{"compound": "(120)-oriented GeN2Sr surface", "space_group": "Pna21", "method": "ML-r2SCAN+rVV10", "ionization energy [eV]": 3.36}
{"compound": "(010)-oriented CaO6SbTa surface", "space_group": "Pna21", "method": "ML-r2SCAN", "ionization energy [eV]": 7.06}
{"compound": "(100)-oriented Cs2HfO3 surface", "space_group": "Pnma", "method": "ML-r2SCAN+U", "ionization energy [eV]": 3.45}
{"compound": "CaAg2O2", "space_group": "Imma", "system": "(110) surface", "method": "ML-r2SCAN", "ionization energy [eV]": 4.72}
{"compound": "Sr2IrNbO6", "space_group": "P21/m", "system": "(103) surface", "method": "ML-r2SCAN", "ionization energy [eV]": 4.34}
{"compound": "NaGaSe2", "space_group": "P41212", "system": "(001) surface", "method": "ML-r2SCAN+rVV10", "ionization energy [eV]": 5.32}
{"compound": "(010)-oriented InO6RuSr2 surface", "space_group": "C2/m", "method": "ML-r2SCAN", "ionization energy [eV]": 5.31}
{"compound": "(100)-oriented CdF6H4Mn3N2 surface", "space_group": "Pmn21", "method": "ML-r2SCAN", "ionization energy [eV]": 4.67}